Surrogate-model predictions

1. monoclinic ZrO₂ (P2₁/c, monoclinic), In–As complex (In_Zr–As_O): surrogate HSE06 E_bind (energy released on pairing) for As_O⁺² + In_Zr⁻¹ -> (As_O-In_Zr)⁺¹ 1 eV
2. 3C-SiC (F4̄3m, cubic), vacancy-assisted diffusion of substitutional Cd on C sites, charge state -2: estimated r2SCAN migration barrier 5.15 eV
3. monoclinic HfO2 (P21/c), Ti on Hf's site next to interstitial Cu: estimated HSE06 (remark: shallow levels aren't counted) ε(-2/-3) − Ev 5.66 eV